Rough figures, taken from calculations and perturbed at random

4H-SiC [P63mc], O_C–P_C / approximate HSE06 / association energy (O_C (q = +2) + P_C (q = +1) ⇌ (O_C–P_C) (q = +3), positive if bound): -0.56 eV
HfO2 [Pca21], Sr_Hf–Ta_Hf / approximate HSE06 (remark: some electrons of Sr_Hf–Ta_Hf(-6) may be the host's own; Sr_Hf–Ta_Hf(-6) may not be converged; some electrons of Ta_Hf(-4) may be the host's own) / association energy (Sr_Hf (q = -2) + Ta_Hf (q = -4) ⇌ (Sr_Hf–Ta_Hf) (q = -6), positive if bound): -1.52 eV